monolayer antimonene on Ni(111) was studied in ML-r2SCAN+rVV10 with HSE06 band edges (remark: this method failed a lab check), where its electron barrier height equals 0.89 eV.